ML estimates for materials that may not exist (not first-principles results).

[ML-r2SCAN] orthorhombic Au5 Cu3 Ho2 (space group Ibam), (021) surface plane: work function φ = 4.2 eV
[ML-r2SCAN] monoclinic Nd5 O12 Te2 (space group C2/m): shear modulus = 54 GPa
[an ML model of the study of a defect (r2SCAN+rVV10, against HSE06's band edges)] WTeSe (space group P63mc), interstitial Al (remark: further charges may be stable): ΔE_f of the defect at midgap under optimal growth conditions for its formation = 3.1 eV
[ML-r2SCAN with HSE06 band edges] tetragonal Be1 Se2 Zn1 (space group I-42d), Si-on-Zn substitution (SiZn) (remark: further charges may be stable): ε(0/1-) − E_v = 3.0 eV
[ML-HSE06] tetragonal Ni2 P2 Sr1 (space group P4/nmm): predicted E_g = 0.0 eV
[ML-r2SCAN] Ba2CaIn7P9 (space group Pmc21): high-frequency dielectric constant ε_∞ (r2SCAN) = 9
[ML-r2SCAN] rhombohedral Au7 Ca1 Sc7 Sr1 Zn15 (space group R3m): bulk elastic modulus = 91 GPa
[ML-r2SCAN+rVV10] Ta3AlC2 (0001) [P6_3/mmc]/ZnS (100) [F-43m] junction (remark: this method failed a lab check): work of separation W_sep = 2.9 J m-2
[ML-r2SCAN+rVV10] Sr8AlZn8Ni (space group I4/mmm): intraband plasma frequency = 3.3 eV
[ML-HSE06 + SOC] In0.4375Al0.4375Ga0.125As/InxAl1−xP (x = 0.8125), coherently strained to (001)-oriented In0.125Ga0.875As (remark: this method failed a lab check): VBO (first layer relative to the second layer) = 0.4 eV
[ML-r2SCAN+rVV10 with HSE06 band edges] Pd(111) on Y2SiO5(001) (X2 oxyorthosilicate structure): barrier height Φ_Bn = 4.0 eV
[ML-r2SCAN+rVV10] TaAs2 (20-1) [C2/m]/RbH (100) [Fm-3m] junction (remark: this method failed a lab check): work of separation W_sep = 0.4 J m-2